Cu$_4$SbSi$_{10}$ in R3m was studied in ML-DFT-r2SCAN, where its plasma frequency equals 3.6 eV. Li2La2Lu4CrTe14 in Fdd2 was studied in ML-r2SCAN+rVV10, where its plasma frequency equals 2.6 eV. YPtPb in F-43m was studied in ML-DFT-r2SCAN, where its plasma frequency equals 4.3 eV. BaMg$_2$GaGe in I4mm was studied in ML-DFT-r2SCAN, where its plasma frequency equals 3.6 eV. Within ML-DFT-r2SCAN, Sc$_3$VPt$_2$Al$_3$ in P-62m is found to have a plasma frequency of 2.4 eV. Within ML-r2SCAN+U, Mn$_2$Ir$_3$O$_8$ in P4$_3$32 is found to have a plasma frequency of 0.7 eV. CoRuO4 in I41md was studied in ML-r2SCAN+U, where its plasma frequency equals 1.4 eV. Within ML-DFT-r2SCAN, Ca$_5$Cu$_8$Si$_6$P$_4$Rh$_{12}$ in Cm is found to have a plasma frequency of 2.8 eV. Within ML-DFT-r2SCAN, ordered WAl$_{0.5}$In$_{1.5}$ in P-62c is found to have a plasma frequency of 3.1 eV. Within ML-DFT-r2SCAN, BaMn$_2$Sn$_2$ in Cmce is found to have a plasma frequency of 1.3 eV. Within ML-DFT-r2SCAN, SrPd2InGe in P21/m is found to have a plasma frequency of 4.5 eV. Hf$_2$TiN in R-3m was studied in ML-DFT-r2SCAN, where its plasma frequency equals 3.3 eV. Mo$_2$Zn$_3$Ga in P6$_3$/mmc was studied in ML-DFT-r2SCAN, where its plasma frequency equals 3.3 eV. Within ML-DFT-r2SCAN, Ca$_2$Ga$_{17}$ in R-3m is found to have a plasma frequency of 5.5 eV. MgHf$_4$Al$_5$ in P4/mmm was studied in ML-DFT-r2SCAN, where its plasma frequency equals 4.4 eV. MnCuTe$_4$ in C2/m was studied in ML-r2SCAN+rVV10, where its plasma frequency equals 4.1 eV. Within ML-DFT-r2SCAN, Ti$_3$Ir$_4$Sn in Pmmm is found to have a plasma frequency of 4.0 eV. CuNi$_5$S$_4$ in C2 was studied in ML-DFT-r2SCAN, where its plasma frequency equals 2.2 eV. Within ML-DFT-r2SCAN, Lu$_{10}$Tc$_3$B$_{30}$W$_2$ in C2 is found to have a plasma frequency of 2.0 eV. Within ML-DFT-r2SCAN, CaMg$_{12}$Si$_2$Pd$_3$Pt$_6$ in R-3 is found to have a plasma frequency of 3.7 eV. Within ML-DFT-r2SCAN, RhGeTe$_4$ in C2/m is found to have a plasma frequency of 3.9 eV. Al2IrAgGa4 in Amm2 was studied in ML-DFT-r2SCAN, where its plasma frequency equals 4.9 eV. Within ML-DFT-r2SCAN, SrAg3 in Pmmn is found to have a plasma frequency of 5.1 eV. Within ML-DFT-r2SCAN, Sc5MnPdRu in Cmmm is found to have a plasma frequency of 2.5 eV.